Estimated by a model fitted to DFT

{"formula": "Cu2O", "sg": "Pn-3m, no. 224", "case": "interstitial Au (Au_i) diffusion, cuprite, singly negative", "xc": "ML-r2SCAN", "migration barrier [eV]": 0.52}
{"formula": "SiC", "sg": "F-43m", "case": "N migration by the interstitial mechanism, 3C, charge -1", "xc": "ML-predicted r2SCAN", "migration barrier [eV]": 2.36}
{"formula": "TiC", "sg": "Fm-3m", "case": "Ta migration by the vacancy mechanism, rock-salt, on C's site, paired with a vacancy of C", "xc": "estimated r2SCAN", "migration barrier [eV]": 5.13}
{"formula": "BeO", "sg": "P63mc", "case": "C migration by the vacancy mechanism, wurtzite, on O's site, paired with a vacancy of O, charge -2", "xc": "surrogate HSE06", "migration barrier [eV]": 5.36}
{"formula": "Si2N2O", "sg": "Cmc21, no. 36", "case": "interstitial Mn (Mn_i) diffusion, orthorhombic, singly positive", "xc": "ML-predicted r2SCAN", "migration barrier [eV]": 0.35}
{"formula": "ZnTe", "sg": "F-43m, no. 216", "case": "vacancy-mediated F diffusion on the Te sublattice, zinc-blende, singly positive", "xc": "ML-estimated HSE06", "migration barrier [eV]": 2.01}
{"formula": "YF3", "sg": "Pnma, no. 62", "case": "interstitial Cu (Cu_i) diffusion, orthorhombic, singly positive", "xc": "ML-HSE06", "migration barrier [eV]": 1.05}
{"formula": "BAs", "sg": "F-43m", "case": "H migration by the interstitial mechanism, zinc-blende, charge -1", "xc": "estimated r2SCAN", "migration barrier [eV]": 0.97}
{"formula": "GeO2", "sg": "P42/mnm, no. 136", "case": "vacancy-mediated Mo diffusion on the Ge sublattice, rutile, doubly negative", "xc": "ML-HSE06", "migration barrier [eV]": 3.44}
{"formula": "HfSiO4", "sg": "I41/amd, no. 141", "case": "interstitial Se (Se_i) diffusion, zircon-type, doubly positive", "xc": "ML-HSE06", "migration barrier [eV]": 1.12}
{"formula": "AlN", "sg": "P63mc", "case": "Lu migration by the vacancy mechanism, wurtzite, on Al's site, paired with a vacancy of Al, charge -3", "xc": "surrogate r2SCAN", "migration barrier [eV]": 2.86}
{"formula": "Si", "sg": "Fd-3m", "case": "Ni migration by the interstitial mechanism, diamond-cubic, charge +2", "xc": "ML-predicted r2SCAN", "migration barrier [eV]": 0.54}
{"formula": "Y3Al5O12", "sg": "Ia-3d, no. 230", "case": "interstitial Fe (Fe_i) diffusion, garnet, net charge 0", "xc": "ML-r2SCAN", "migration barrier [eV]": 0.51}
{"formula": "ZnSe", "sg": "F-43m, no. 216", "case": "interstitial Pd (Pd_i) diffusion, zinc-blende, singly positive", "xc": "ML-predicted r2SCAN", "migration barrier [eV]": 0.27}
{"formula": "GaAs", "sg": "F-43m", "case": "C migration by the interstitial mechanism, zinc-blende, charge +2", "xc": "ML-r2SCAN", "migration barrier [eV]": 1}
{"formula": "ZnO", "sg": "P63mc, no. 186", "case": "interstitial P (P_i) diffusion, wurtzite, singly positive", "xc": "ML-estimated r2SCAN", "migration barrier [eV]": 1.18}
{"formula": "Al2O3", "sg": "R-3c, no. 167", "case": "vacancy-mediated W diffusion on the Al sublattice, corundum, net charge 0", "xc": "estimated HSE06", "migration barrier [eV]": 2.97}
{"formula": "CdTe", "sg": "F-43m, no. 216", "case": "interstitial Sn (Sn_i) diffusion, zinc-blende, net charge 0", "xc": "surrogate r2SCAN", "migration barrier [eV]": 0.7}
{"formula": "Si3N4", "sg": "P63/m, no. 176", "case": "interstitial C (C_i) diffusion, β-phase, net charge 0", "xc": "estimated r2SCAN", "migration barrier [eV]": 1.1}
{"formula": "MoS2", "sg": "P63/mmc", "case": "Ta migration by the interstitial mechanism, bulk 2H, charge +3", "xc": "surrogate r2SCAN", "migration barrier [eV]": 1.48}
{"formula": "MgO", "sg": "Fm-3m", "case": "La migration by the vacancy mechanism, rock-salt, on Mg's site, paired with a vacancy of Mg, charge -1", "xc": "estimated r2SCAN", "migration barrier [eV]": 3.05}
{"formula": "AlAs", "sg": "F-43m, no. 216", "case": "vacancy-mediated Cl diffusion on the As sublattice, zinc-blende, singly negative", "xc": "surrogate r2SCAN", "migration barrier [eV]": 2.7}
{"formula": "HfZrO4", "sg": "Pc", "case": "I migration by the interstitial mechanism, ordered ferroelectric, charge -1", "xc": "surrogate r2SCAN", "migration barrier [eV]": 1.04}
{"formula": "SnO2", "sg": "P42/mnm, no. 136", "case": "interstitial Bi (Bi_i) diffusion, rutile, singly positive", "xc": "estimated r2SCAN", "migration barrier [eV]": 1}